Estimated by a model fitted to DFT

- Cu(001) on IrO2(110) (rutile structure): estimated r2SCAN+rVV10 (remark: this method has passed no lab check, and failed one on pairs that react) reversible work per unit area to separate the interface into two free surfaces 2.47 J/m²
- AuZn(100) grown on ZnGa₂O₄(100): estimated r2SCAN+rVV10 (remark: this method failed a lab check: work of separation) work per unit area to separate the interface into two free surfaces 1.82 J/m²
- As₂O₅(100) grown on cubic CsPbBr₃(100): estimated r2SCAN+rVV10 work per unit area to separate the interface into two free surfaces 0.89 J/m²
- Cs₂GeF₆(111) grown on ThO₂(111): estimated r2SCAN+rVV10 work per unit area to separate the interface into two free surfaces 0.19 J/m²
- P6/mmm SrPd5(0001) on Fdd2 PtF4(100): estimated r2SCAN+rVV10 (remark: this method failed a lab check: work of separation) work per unit area to separate the interface into two free surfaces 2.49 J/m²
- Im-3m Cr(100) on Fm-3m Ir2P(100): estimated r2SCAN+rVV10 work per unit area to separate the interface into two free surfaces 5.58 J/m²
- ScAl₃(100) grown on Ti₃InN(100): estimated r2SCAN+rVV10 work per unit area to separate the interface into two free surfaces 3.74 J/m²
- ZrH₂(101) grown on Al(110): estimated r2SCAN+rVV10 work per unit area to separate the interface into two free surfaces 1.9 J/m²
- β-W(111) grown on fcc Co(110): estimated r2SCAN+rVV10 work per unit area to separate the interface into two free surfaces 5.47 J/m²
- YPd₃(110) grown on BiFeO₃(112̄0): estimated r2SCAN+rVV10 (remark: this method failed a lab check: work of separation) work per unit area to separate the interface into two free surfaces 3.17 J/m²
- MnIr(101) grown on Os(0001): estimated r2SCAN+rVV10 work per unit area to separate the interface into two free surfaces 5.54 J/m²
- CrB(010) grown on Cs₂ZrCl₆(100): estimated r2SCAN+rVV10 (remark: this method failed a lab check: work of separation) work per unit area to separate the interface into two free surfaces 0.22 J/m²
- P63/mmc NiSb(10-11) on P63/mmc Dy(10-11): estimated r2SCAN+rVV10 work per unit area to separate the interface into two free surfaces 3.15 J/m²
- Fm-3m InTe(111) on P6/mmm LaCu2(10-10): estimated r2SCAN+rVV10 work per unit area to separate the interface into two free surfaces 2.1 J/m²
- P6/mmm MgB2(0001) on P-6m2 WC(10-10): estimated r2SCAN+rVV10 work per unit area to separate the interface into two free surfaces 4.51 J/m²
- CrB(111) grown on YSi(010): estimated r2SCAN+rVV10 work per unit area to separate the interface into two free surfaces 2.5 J/m²
- CoAl(110) bonded to TaN(001) (rock salt structure): estimated r2SCAN+rVV10 (remark: this method has passed no lab check, and failed one on pairs that react) reversible work per unit area to separate the interface into two free surfaces 3.14 J/m²
- Fe(110) bonded to InTaO₄(010) (wolframite structure): estimated r2SCAN+rVV10 (remark: this method failed a lab check: a work of adhesion's change between two substrates) reversible work per unit area to separate the interface into two free surfaces 2.04 J/m²
- Pd₇Se₂(001) grown on GaAs(110): estimated r2SCAN+rVV10 (remark: this method failed a lab check: work of separation) work per unit area to separate the interface into two free surfaces 1.56 J/m²
- Pm-3m NdHg(100) on I4/mcm Nb5Si3(110): estimated r2SCAN+rVV10 work per unit area to separate the interface into two free surfaces 2.89 J/m²
- ZrB₁₂(111) grown on bcc W(100): estimated r2SCAN+rVV10 work per unit area to separate the interface into two free surfaces 6.19 J/m²
- Pm-3m CuAu3(110) on I-43d Sc4C3(110): estimated r2SCAN+rVV10 (remark: this method failed a lab check: work of separation) work per unit area to separate the interface into two free surfaces 3.04 J/m²
- WSi₂(110) grown on AlP(110): estimated r2SCAN+rVV10 (remark: this method failed a lab check: work of separation) work per unit area to separate the interface into two free surfaces 1.8 J/m²
- NbPd₃(001) grown on GdScO₃(100): estimated r2SCAN+rVV10 (remark: this method failed a lab check: work of separation) work per unit area to separate the interface into two free surfaces 2.43 J/m²